Cs1 K2 S4 Sb1 [I$\bar{4}$2m]; ML-r2SCAN+rVV10; K$_0$: 19.7 GPa
Tb2Mg4Zn2Ir7Au [Pmma]; ML-DFT-r2SCAN; K$_0$: 155 GPa
Cu2 Mg1 Nb1 O6 [Fm$\bar{3}$m]; ML-r2SCAN+U; K$_0$: 187 GPa
NaZn2GaTe4 [Pmn21]; ML-DFT-r2SCAN; K$_0$: 37.2 GPa